formula & symmetry & system & theory & remark & result \\
\hline
magnesium chromate (MgCrO$_{4}$) & C2/m & chromium interstitial & ML-r2SCAN with HSE06 band edges & further charges may be stable & charge-state transition level (0/-1) referenced to the VBM 3.50 eV \\
a-Zn–Mg–W–Ga–O (24.5 at.% Zn, 16.2 at.% Mg, 3.2 at.% W, 2.3 at.% Ga and 53.8 at.% O) & - & - & ML-r2SCAN+rVV10 & a learned potential made the glass & density 4.99 g/cm3 \\